Q: What does ML-r2SCAN give for Mg3 O9 Pb1 Zr2 (space group P-3m1)?
A: The hole mass (along c) is 3.5 m_e.

Q: What does ML-r²SCAN+U give for Fe1 Li1 N1 O4 (space group Pnma)?
A: The hole mass (along c) is 21.7 m_e.

Q: What does ML-r²SCAN+U give for Cu2 Ni1 O6 S1 (space group I2_12_12_1)?
A: The hole mass (along c) is 8.2 m_e.

Task: estimate the ML-r2SCAN result for Ba1 K1 O4 V1 (space group Pnma).
Answer: hole mass (along c) 6.0 m_e

Task: estimate the ML-r²SCAN+U result for Cr1 Nb1 O6 Ti1 (space group P4_2nm).
Answer: hole mass (along c) 10.9 m_e

Q: What does ML-r²SCAN+U give for Ra2ThMoO6 (space group I4/m)?
A: The hole mass (along c) is 6.3 m_e.

Q: What does ML-r2SCAN give for Bi1 La3 Na4 O8 (space group R-3m)?
A: The hole mass (along c) is 4.5 m_e.

Q: What does ML-r²SCAN+rVV10 give for La1 Sc1 Sr2 Te5 (space group Cmc2_1)?
A: The hole mass (along c) is 0.55 m_e.